Estimates for ideal, clean interfaces

Pm-3m Ti3AlN(100) on P42/mnm MoO2(100) by ML-estimated r2SCAN+rVV10 => work of separation 2.87 J/m²
Nb3Si2(111)/TlF3(010) by ML-estimated r2SCAN+rVV10 (remark: this method failed a lab check: work of separation) => work of separation 5.1 J/m²
NbIr3(100)/AlAs(110) by ML-estimated r2SCAN+rVV10 (remark: this method failed a lab check: work of separation) => work of separation 3.43 J/m²
I41/amd Sn(110) on Fm-3m NaI(100) by ML-estimated r2SCAN+rVV10 (remark: this method failed a lab check: work of separation) => work of separation 0.24 J/m²
VRh3(111)/Cs2GeF6(111) by ML-estimated r2SCAN+rVV10 (remark: this method failed a lab check: work of separation) => work of separation 0.35 J/m²
C2/m Pt3Si(10-1) on Pm-3m NbRh3(100) by ML-estimated r2SCAN+rVV10 => work of separation 4.38 J/m²
Co2Si(100)/TiW(100) [bcc (100)] by ML-estimated r2SCAN+rVV10 => work of separation 5.96 J/m²
Pm(0001)/Zr5Si3(10-11) by ML-estimated r2SCAN+rVV10 => work of separation 2.32 J/m²
FeAs2(101)/LaN(100) by ML-estimated r2SCAN+rVV10 => work of separation 1.3 J/m²
I41md NbAs(001) on P63mc AlN(10-10) by ML-estimated r2SCAN+rVV10 (remark: this method failed a lab check: work of separation) => work of separation 2.9 J/m²
Co2MnSi(110)/PbI2(0001) by ML-estimated r2SCAN+rVV10 (remark: this method failed a lab check: work of separation) => work of separation 0.46 J/m²
Ta2N(10-10)/Ni(111) by ML-estimated r2SCAN+rVV10 => work of separation 4.08 J/m²